Neural-network predictions for real and hypothetical materials (not calculations)

At the ML-HSE06 with spin–orbit coupling level, MgSSe (Se fraction 0.125)/GaAs (substrate: GaAs(110)) (remark: this method failed a lab check) shows a barrier height for holes going from MgS0.875Se0.125 to GaAs of -2.37 eV. At the ML-r2SCAN+U level, Cu2MnSrO4 (C2/m) shows a clamped-ion dielectric permittivity ε(∞) of 5.61.